Surrogate-model predictions

ML-predicted HSE06 run on monoclinic Ga2O3, 1NN complex of I occupying one O site with the N_i defect finished: reaction energy gain for I_O(+1) + N_i(0) → I_O–N_i(+1) = -0.28 eV
surrogate HSE06 run on alpha-quartz SiO2, complex of Se on the O sublattice and a single Zn atom replacing Si at nearest-neighbour separation finished: binding energy (positive if they attract) (between neutral defects) = 4.07 eV
ML-r2SCAN run on Si, Ta_Si + V_Si complex in the -2 charge state, diamond-cubic finished: hopping barrier for long-range diffusion = 2 eV
surrogate HSE06 run on monoclinic HfO2, Cu_i defect paired with Fe occupying one Hf site at nearest-neighbour distance (remark: shallow levels aren't counted) finished: location of ε(+2/+1) above the valence band edge = 0.81 eV
ML-predicted HSE06 run on wurtzite ZnO in P63mc, C substituting for O adjacent to a single In atom replacing Zn finished: binding energy associated with C_O(-1) + In_Zn(+1) → C_O–In_Zn(0) = 0.97 eV
ML-predicted r2SCAN run on LiTaO3, interstitially diffusing Na, q = +1, rhombohedral finished: kinetic barrier to long-range diffusion = 1.59 eV
estimated HSE06 run on rhombohedral LaAlO3 in R-3c, C on the La sublattice and one H atom in an interstitial position on neighbouring sites finished: fixed-charge binding energy for C_La(+3) + H_i(+1) → C_La–H_i(+4) = 0.89 eV
ML-estimated HSE06 run on CuAu-I ordered InGaAs2 in P-4m2, P on In's site next to interstitial Na, an ordered alloy finished: binding energy for P_In(+2) + Na_i(+1) → P_In–Na_i(+3) = -0.58 eV
estimated HSE06 run on wurtzite GaN in P63mc, Zr substituting for Ga next to a single Sc atom replacing Ga finished: energy released by the reaction Sc_Ga(0) + Zr_Ga(+1) → Sc_Ga–Zr_Ga(+1) = 0.09 eV
estimated HSE06 run on hafnon, HfSiO4, nearest-neighbor pair of substitutional Mg on the Hf sublattice and Be in place of one Hf atom finished: binding energy (positive if they attract) (Be_Hf(+1) + Mg_Hf(0) → Be_Hf–Mg_Hf(+1)) = 1.2 eV
ML-HSE06 run on tetragonal SrTiO3, C on the Ti site next to a Mn interstitial (remark: shallow levels aren't counted) finished: +5/+4 thermodynamic level below the CBM = 2.95 eV
ML-predicted HSE06 run on GaAs, Ta interstitial with charge +1, zinc-blende finished: long-range migration barrier = 1.63 eV
surrogate HSE06 run on monoclinic ZrO2, complex of N at a site normally held by O and the O interstitial at nearest-neighbour separation finished: pair binding energy at total charge +6 = 0.9 eV
estimated HSE06 run on wurtzite BeO, Mg replacing a Be atom next to Ta on the Be site (remark: shallow levels aren't counted) finished: transition level below conduction band (-1/-2) = 0.98 eV
estimated HSE06 run on bixbyite In2O3 in Ia-3, Na_In-Y_In complex finished: binding energy (positive if they attract) (Na_In(+1) + Y_In(0) → Na_In–Y_In(+1)) = 0.22 eV
estimated HSE06 run on Al2O3 in R-3c, Ag substituting Al and migrating via a Al vacancy carrying total charge -4, corundum finished: long-range migration barrier = 2.36 eV
estimated HSE06 run on hexagonal BN, complex of Be substituting for B and Ti substituting for B at nearest-neighbour separation (remark: shallow levels aren't counted) finished: +1/0 level, VBM-referenced = 0.1 eV
surrogate HSE06 run on α-quartz GeO2 in P3121, lutetium in place of one germanium atom paired with a missing germanium atom finished: charge-neutral pair binding energy = 2.91 eV
ML-HSE06 run on YF3, interstitial Ga atoms in charge state +3, orthorhombic finished: long-range migration barrier = 1.56 eV
ML-r2SCAN run on β-Si3N4, diffusing Ti interstitials in the +4 charge state finished: diffusion barrier = 0.62 eV
estimated HSE06 run on fluorite CaF2, one Si atom in place of a host F atom and the Ba_Ca substitutional defect side by side (remark: shallow levels aren't counted) finished: depth of the +5/+3 level below the CBM = 5.93 eV
surrogate HSE06 run on hexagonal La2O3, nearest-neighbour pair of S on the O sublattice and the Y-on-La substitution (remark: shallow levels aren't counted) finished: energy of the +2/0 transition above the valence band top = 2.08 eV
surrogate r2SCAN run on bixbyite Sc2O3, interstitial Mn carrying total charge +1 finished: activation energy for migration = 0.93 eV
surrogate HSE06 run on diamond, first-neighbour pair formed by an extra C atom between lattice sites and O substituting for C finished: defect-pair binding energy for O_C(0) + C_i(0) → O_C–C_i(0) = 5.34 eV